Output of a DFT surrogate for materials that may not exist.

[ML-r²SCAN shifted to the HSE06 gap] O₆PuRbU (space group Imma): refractive index n (λ = 589 nm) = 2.15
[ML-r²SCAN] GaNb₂Ru₃ (space group P6̄m2): elastic modulus c12 = 198 GPa
[ML-r²SCAN + SOC] lithium hexahydroxostannate (Li₂Sn(OH)₆) (space group P3̄): CB spin-splitting coefficient α = 0.0000 eV Å
[ML-r²SCAN+rVV10] La2Mg2Te5 (space group P2): estimated minimum direct band gap = 1.05 eV